# Estimates from a network trained on simulations for known or invented materials

1. MgZn14Al in Amm2: ML-r2SCAN elastic shear modulus 27.3 GPa
2. Sr3Mg3Zn8Hg2S16 in P-1: ML-HSE06+D3 predicted energy band gap 2.92 eV
3. Sc2TiNb3Fe9Si3 in P4mm: ML-r2SCAN formation enthalpy -0.25 eV atom⁻¹
4. Be13Sn4VO18 in P4/nmm, (001) surface: an ML model of the study of adsorption in HSE06 (starting from r2SCAN's structures) DFT-HSE06 adsorption energy of atomic hydrogen 0.02 eV
5. β-Ga1.25Al0.75O3/β-Al1.25In0.25Ga0.5O3 interface on β-Al1.25Ga0.75O3(010): an ML model of a dielectric-dependent hybrid with spin–orbit coupling (remark: this method failed a lab check) ΔEv (β-Al0.75Ga1.25O3 relative to β-Al1.25In0.25Ga0.5O3) 0.15 eV
6. ZnSn2O5 in Cmcm: ML-HSE06 with spin-orbit coupling where it matters, over all directions electron effective mass 0.261 m0
7. film of cubic Fe3Al (111) on hexagonal GaN (10-10): ML-r2SCAN+rVV10 with HSE06 band edges (remark: this method failed a lab check) n-SBH 1.09 eV
8. Ta7Ca12Sb20 in R-3m: ML-r2SCAN B0 54 GPa
9. CsPrCdSe3 in Cmcm, substitutional I on the Se site (ISe), defect formation energy minimized over growth conditions: ML-r2SCAN+rVV10 with HSE06 band edges (remark: further charges may be stable) formation energy for EF in the middle of the band gap 0.59 eV
10. amorphous Fe79B8Ta7Al6: ML-r2SCAN (remark: a learned potential made the glass; the modulus is about 15% above a fully relaxed glass's) E 149 GPa
11. Ta3Zn in I4/mmm, (100) slab: ML-PBEsol electron work function 4.23 eV
12. amorphous Al46Si33Y21 oxide: ML-r2SCAN (remark: a learned potential made the glass) predicted Eg (with band tails) 4.50 eV
13. LaSc0.5Ga0.5O3/Sr0.5Ba0.5TiO3 interface on KTaO3(001): an ML model of a dielectric-dependent hybrid with spin–orbit coupling (remark: this method failed a lab check) ΔEv (LaGa0.5Sc0.5O3 relative to Ba0.5Sr0.5TiO3) -0.31 eV
14. BaSrY2S5 in Pnnm: ML-r2SCAN+rVV10 B0 60 GPa
15. YbLa2Sb2 in Pm, (10-2) surface: ML-r2SCAN+rVV10 electron work function 3.07 eV
16. CaYAgSe2S in Cmcm, Co interstitial (Co_i): an ML model of the study of a defect (r2SCAN, against HSE06's band edges) (remark: further charges may be stable) defect formation energy for a midgap Fermi level, minimized over the allowed atomic chemical potentials 2.00 eV
17. La4LuCu3Rh3 in I4/mmm: ML-r2SCAN ħω_p 3.30 eV
18. orthorhombic Bi2Al4O9 (100) on top of cubic LaAlO3 (110): ML-r2SCAN+rVV10 with HSE06 band edges ΔEv (Bi2Al4O9 relative to LaAlO3) 0.46 eV
19. Ga0.8125In0.1875As/AlSb0.1875As0.8125 interface on GaAs(001): ML-HSE06 with spin–orbit coupling (remark: this method failed a lab check) ΔEv (In0.1875Ga0.8125As relative to AlAs0.8125Sb0.1875) 0.26 eV
20. Y3Zn/amorphous HfO2 interface: ML-r2SCAN (remark: a learned potential made the glass) unrelaxed work of adhesion 3.78 J/m2
21. Ag2TiSe3 in C2/m, Ag self-interstitial (Ag_i): ML-HSE06 (remark: further charges may be stable) ε(0/+) − Ev 0.88 eV
22. YPdAuZn in R3m: ML-r2SCAN predicted energy band gap 0.00 eV
23. Ca2ZrSe4 in Pbam, (111) slab, from the bulk band edges: ML-r2SCAN ionization energy 4.98 eV
24. BaBrCl in Pnma, interstitial Ni: an ML model of the study of a defect (r2SCAN+rVV10, against HSE06's band edges) (remark: further charges may be stable) defect formation energy for a midgap Fermi level, minimized over the allowed atomic chemical potentials 2.26 eV
25. Sc5Pd3 in P63/mcm: ML-r2SCAN ħω_p 2.27 eV
26. AsGaS3 in Pcca: ML-r2SCAN+rVV10 predicted energy band gap 1.34 eV
27. Hg0.5Cd0.5Se0.6875Te0.3125/In0.1875Al0.0625Ga0.75Sb on In0.6875Ga0.3125As(001): ML-HSE06 with spin–orbit coupling (remark: this method failed a lab check) ΔEc (In0.1875Al0.0625Ga0.75Sb relative to Hg0.5Cd0.5Se0.6875Te0.3125) 1.05 eV
28. a-SiSe9: ML-r2SCAN+D3 (remark: a learned potential made the glass) form. energy -0.05 eV atom⁻¹
29. BiCuHgS3 in P21/m, (10-1) slab, from the bulk band edges: ML-r2SCAN ionization energy 4.66 eV
30. bilayer of NaInI4O12: ML-r2SCAN+rVV10 (remark: this method failed a lab check) interfacial work of separation 0.756 J/m2
31. Sr4GeO6 in R-3c: ML-HSE06 (remark: without LO-TO splitting) highest Γ-point phonon frequency 598 cm^-1
32. Bi2Cu2InO4S2 in I4/mmm, (001) slab: ML-r2SCAN+rVV10 electron work function 5.95 eV